Estimates for ideal, clean interfaces

With estimated r2SCAN+rVV10, we obtain for a film of NbB$_{2}$ (11$\bar{2}$0) on Si$_{2}$N$_{2}$O (100) (remark: this method failed a lab check: work of separation) an ideal work of separation of 2.54 J m⁻².
Calculations on P63mc MoN(11-20) on Pm-3m ScAl3(111) with estimated r2SCAN+rVV10 yield an ideal work of separation of 3.56 J m⁻².
Calculations on a film of body-centered cubic W (100) on LaMg$_{3}$ (111) with estimated r2SCAN+rVV10 yield an ideal work of separation of 3.27 J m⁻².
Calculations on a film of Ca$_{3}$SiO (110) on InGaO$_{3}$ (10$\bar{1}$0) with estimated r2SCAN+rVV10 yield an ideal work of separation of 1.6 J m⁻².
With estimated r2SCAN+rVV10, we obtain for a film of NaInS$_{2}$ (10$\bar{1}$4) on PrAlO$_{3}$ (01$\bar{1}$2) an ideal work of separation of 0.93 J m⁻².
With estimated r2SCAN+rVV10, we obtain for a film of body-centered cubic W (110) on Yb (111) an ideal work of separation of 2.87 J m⁻².
Calculations on Cmcm SrSn(010) on Cmcm YSi(001) with estimated r2SCAN+rVV10 yield an ideal work of separation of 1.21 J m⁻².
With estimated r2SCAN+rVV10, we obtain for Fm-3m LiBr(110) on I-42d AgAlS2(101) an ideal work of separation of 0.41 J m⁻².
With estimated r2SCAN+rVV10, we obtain for a film of Mo (110) on Pd$_{2}$Si (10$\bar{1}$0) an ideal work of separation of 4.23 J m⁻².
Calculations on the Al$_{3}$Sc (111)–Ta-terminated TaN (10$\bar{1}$1) (tungsten carbide structure) interface with estimated r2SCAN+rVV10 (remark: this method has passed no lab check, and failed one on pairs that react) yield an ideal work of separation of 3.31 J m⁻².
Calculations on Pm-3m YPt3(110) on Im-3m Ta(100) with estimated r2SCAN+rVV10 yield an ideal work of separation of 5.51 J m⁻².
With estimated r2SCAN+rVV10, we obtain for a film of NiAs (10$\bar{1}$0) on ZnTiO$_{3}$ (10$\bar{1}$4) (remark: this method failed a lab check: work of separation) an ideal work of separation of 0.53 J m⁻².
With estimated r2SCAN+rVV10, we obtain for Pm-3m Ba3SnO(110) on I4/m Hf5Te4(100) an ideal work of separation of 0.57 J m⁻².
Calculations on Pnma Sb2S3(100) on I-42d CaGeN2(001) with estimated r2SCAN+rVV10 yield an ideal work of separation of 0.85 J m⁻².
Calculations on a film of TiB$_{2}$ (10$\bar{1}$2) on AgGaTe$_{2}$ (110) with estimated r2SCAN+rVV10 (remark: this method failed a lab check: work of separation) yield an ideal work of separation of 1.96 J m⁻².
With estimated r2SCAN+rVV10, we obtain for a film of SrCeN$_{2}$ (10$\bar{1}$4) on NaMgF$_{3}$ (101) an ideal work of separation of 1.89 J m⁻².